Estimates for ideal, clean interfaces

Formula; Functional; Remark; Work of separation [J/m²]
R-3c CaCO3(0001) on P63/mmc Al5C3N(0001); surrogate r2SCAN+rVV10; -; 0.7
I41md NbP(001) on C2/c LaNbO4(110); surrogate r2SCAN+rVV10; this method failed a lab check: work of separation; 1.6